ClCsO4 (space group P4/nbm) by ML-DFT (r2SCAN) -> estimated bandgap 6.47 eV
Zr0.95Nb0.05O1.76N0.17 glass by ML-r2SCAN+rVV10 (remark: a learned potential made the glass) -> ρ 5.50 g/cm^3
BaMgO2(10-12) surface (space group P3_121) by ML-DFT (r2SCAN) -> ionisation energy 3.42 eV
NOTaW (space group Pmm2) by ML-DFT (r2SCAN) -> elastic shear modulus 183 GPa
La2O2Se (space group I4/mmm), Se self-interstitial (Se_i) by ML-DD-RSH-CAM (remark: further charges may be stable) -> transition level ε(+1/0) measured from the VBM 0.92 eV
AsCdInS (space group R3m), P at the As position (P_As), in the growth regime where the defect forms most readily by ML-r2SCAN+rVV10 with HSE06 band edges (remark: further charges may be stable) -> formation energy for EF in the middle of the band gap 0.03 eV
β-(Al0.75In0.25)2O3/β-(Al0.625Ga0.375)2O3 heterojunction on a (001) β-AlGaO3 substrate by an ML model of a dielectric-dependent hybrid+SOC (remark: this method failed a lab check) -> conduction band step from β-Al1.5In0.5O3 to β-Al1.25Ga0.75O3 0.43 eV
bilayer Al2Ge2O5(OH)4 by ML-r2SCAN+rVV10 (remark: this method failed a lab check) -> W_sep 0.402 J/m^2
Fm-3m Pd(111) on top of Cmce Bi2TeO6(010), lattice match 2 by ML-r2SCAN+rVV10 (remark: this method failed a lab check) -> ideal work of separation 1.65 J/m^2
Si0.55Sr0.36Ta0.09O0.84N0.56 glass by ML-DFT (r2SCAN) (remark: a learned potential made the glass) -> form. energy -2.30 eV/atom
Al3H12RbZn (space group R3) by ML-DFT (r2SCAN) (remark: without LO-TO splitting) -> maximum zone-center phonon frequency (no LO-TO splitting) 1996 cm-1
CsB5H10C3N6(101) surface (space group I2_12_12_1) by an ML model of the study of adsorption in HSE06+D4 (starting from r2SCAN's structures) -> energy of adsorption of sulfur from D4-corrected HSE06 0.15 eV